Estimates, from a fitted model

For each compound: ML-estimated energy gap [electronvolts]; ML-estimated room-temperature thermal conductivity [W m⁻¹ K⁻¹]; ML-estimated Debye characteristic temperature [kelvins]; ML-estimated volume per atom [Å³]
Ca₂TiZrGe₂O₁₀ | 3.64 2.2 478 12.6
potassium cesium bromide (K₀.₉₄Cs₀.₀₆Br) | 7.11 2.5 163 37
europium yttrium copper sulfide (EuYCuS₃) | 1.93 1.4 282 22
Cs3Ga3Ge7Se20 | 2.27 0.63 180 29
magnesium iron molybdenum oxide (MgFeMo₃O₈) | 1.05 4.9 483 10.9
K8Dy2Cr2As4O23 | 2.82 1.6 314 16.2
rubidium terbium yttrium selenide (RbTb₀.₉₂Y₀.₀₈Se₂) | 2.94 1.8 220 30
Sb₁.₉Na₀.₁Se₃ | 1.12 0.8 174 27
Na₁.₉₆Cu₀.₀₄MnGe₂Se₆ | 1.93 1.0 182 26
monoclinic cadmium magnesium tungsten oxide (Cd₀.₅Mg₀.₅WO₄) (P2/c, monoclinic) | 4.00 3.0 372 11.7
Sr₂Ni₀.₀₇Zn₀.₉₃TeO₆ | 4.09 2.4 393 12.5
barium silver fluoride (BaAgF₃) | 4.38 1.2 224 17.3
Ba₃Er₂(AsS₄)₄ | 2.47 1.0 229 25
PPbS₂.₂₅Se₀.₇₅ | 2.28 0.72 183 24
potassium aluminum indium phosphide (K₃Al₀.₈In₀.₂P₂) | 1.55 1.2 241 30
Cs2NaDyBr6 | 5.39 0.50 145 36